The following values are all machine-learning estimates of the named functional's results, rather than calculations or measurements. Some random noise has been added.

Property: E_bind (isolated defects minus complex) for neutral pair from neutral constituents; system: the Ru_{La}-Sb_{La} complex in hexagonal lanthanum oxide; surrogate HSE06 value: 0.7 eV.
Note on C on O's site next to Co on Hf's site in monoclinic HfO2 (P21/c): binding energy Eb (isolated defects minus complex) for neutral defects with surrogate HSE06 is 2.69 eV.
Q: What is the surrogate HSE06 binding energy (positive = bound) for neutral defects for interstitial Nb complexed with a Ru atom occupying a Hf lattice site (Nb_i–Ru_Hf) in monoclinic HfO2? A: 6.9 eV.
For one fluorine atom in place of a host Se atom adjacent to an extra silver atom on the monolayer in monolayer tungsten diselenide, we find the surrogate HSE06 neutral complex binding energy to be 0.7 eV.
Surrogate HSE06 predicts the binding energy (positive if they attract) (between neutral defects) for Sb_O-S_O in monoclinic zirconium oxide (No. 14) to be about -0.1 eV.
